Machine-learning estimates, not calculations

## monoclinic ZrO₂, migration of the Se(O)–V(O) pair, +2 charge state
ML-predicted HSE06 results
migration barrier: 2.53 eV

## orthorhombic YF₃, interstitial tantalum (Taᵢ) diffusion, +2 charge state
estimated HSE06 results
migration barrier: 1.73 eV

## rhombohedral LiTaO₃, interstitial hydrogen (Hᵢ) diffusion, -1 charge state
ML-predicted r²SCAN results
migration barrier: 0.81 eV

## 4H-SiC, migration of the Y(Si)–V(Si) pair, +1 charge state
ML-HSE06 results
migration barrier: 6.13 eV

## bulk 2H-WSe₂, interstitial germanium (Geᵢ) diffusion, neutral
ML-estimated r²SCAN results
migration barrier: 1.05 eV

## GaN, migration of the Nb(Ga)–V(Ga) pair, -1 charge state
ML-HSE06 results
migration barrier: 2.66 eV

## zircon-type HfSiO₄, interstitial selenium (Seᵢ) diffusion, +2 charge state
ML-r²SCAN results
migration barrier: 0.88 eV

## wurtzite BeO, interstitial arsenic (Asᵢ) diffusion, +1 charge state
surrogate r²SCAN results
migration barrier: 1.47 eV

## InP, interstitial manganese (Mnᵢ) diffusion, neutral
surrogate r²SCAN results
migration barrier: 0.63 eV

## polar orthorhombic HfO₂, interstitial manganese (Mnᵢ) diffusion, +2 charge state
ML-predicted HSE06 results
migration barrier: 2.74 eV

## ZnSe in F-43m, Ta migration by the interstitial mechanism, zinc-blende, charge +3
ML-estimated HSE06 results
migration barrier: 1.4 eV

## fluorite-type CoSi₂, migration of the Ti(Si)–V(Si) pair
ML-predicted r²SCAN results
migration barrier: 1.86 eV